amorphous 22La2O3-41.5ZrO2-36.6SiO2 (mol%)
functional: ML-r2SCAN+rVV10
remark: a learned potential made the glass
formation energy: -3.53 eV per atom

HgP10 [P-3m1, #164]
functional: ML-hybrid DFT (HSE06)
estimated bandgap: 1.48 eV

Zr5Te4 contact to Si (110), with segregated O
functional: ML-r2SCAN with HSE06 band edges
remark: this method failed a lab check
Schottky barrier Φ_n: 0.45 eV

YSe contact to 4H-SiC (000-1)
functional: ML-DFT (r2SCAN)
interfacial energy: 1.45 J m⁻²

AlAs (110) contacted by TaSb2 (001)
functional: ML-r2SCAN+rVV10 with HSE06 band edges
remark: this method failed a lab check
Schottky barrier Φ_n: 0.94 eV

CdZrO3 (cadmium zirconate) [Pmc21, #26]
functional: ML-r2SCANh
remark: without LO-TO splitting
highest Γ-point phonon frequency: 748 cm-1

CaPbSe2 [P4/mmm], neutral Ca vacancy, Ca-rich
functional: ML-DFT (r2SCAN)
ΔE_f: 5.07 eV

C14H15NO2Te [P-1, #2]
functional: ML-hybrid DFT (HSE06)
estimated bandgap: 3.40 eV

Ge2N4SiSn [I-4, #82]
functional: ML-DFT (r2SCAN)
average electron effective mass: 0.50 m_0

KNdO3Pt [C2/m, #12]
functional: ML-DFT (r2SCAN)
hole effective mass: 2.53 m_0

AsCdPd2(210) surface [Pbcm, #57]
functional: ML-r2SCAN+rVV10
WF: 4.67 eV

Mn3CrGaO6 [R3m], Cr on Mn's site
functional: ML-hybrid DFT (HSE06)
remark: further charges may be stable
(+/0) thermodynamic transition level above the valence band edge: 1.53 eV

AlSnSr(10-12) surface [P63/mmc, #194]
functional: ML-DFT-PBEsol
specific surface energy: 0.70 J m⁻²

BaCdS4Si [Fdd2, #43], point defect As_{Si}
functional: ML-r2SCAN+rVV10 with HSE06 band edges
remark: further charges may be stable
(+/0) thermodynamic transition level above the valence band edge: 2.10 eV

film of SrY2O4 (001) on MoSe2 (0001)
functional: ML-r2SCAN+rVV10
remark: this method failed a lab check
separation work: 0.42 J m⁻²

VSe2/WSi2N4 monolayer contact
functional: ML-r2SCAN+rVV10 with HSE06 band edges
remark: this method failed a lab check
Schottky barrier Φ_n: 2.17 eV